Surrogate-model predictions

rock salt-type KCl(110)/Ti(0001) interface / ML-predicted r2SCAN+rVV10 (remark: this method failed a lab check: a work of adhesion's change between two substrates) / W_sep 0.75 J m-2
Fm-3m AcH2(111)/Cmcm InPO4(001) / ML-predicted r2SCAN+rVV10 (remark: this method failed a lab check: work of separation) / W_sep 2.5 J m-2